Machine-learning estimates, not calculations

- monoclinic HfO2 [P21/c], interstitial C next to interstitial Li: ML-HSE06 (remark: shallow levels aren't counted) ε(-/2-) − Ev 4.94 eV
- 4H-SiC, aluminum-for-silicon substitution neighboring nitrogen in an interstitial position: ML-estimated HSE06 (remark: shallow levels aren't counted) ε(-/2-) − Ev 2.65 eV
- alpha-quartz SiO₂, carbon in an interstitial position neighboring copper in an interstitial position: ML-predicted HSE06 (remark: shallow levels aren't counted) ε(-/3-) − Ev 7.76 eV
- Si, chlorine substitutional neighboring carbon in an interstitial position: ML-HSE06 (remark: shallow levels aren't counted) ε(+/0) − Ev 1 eV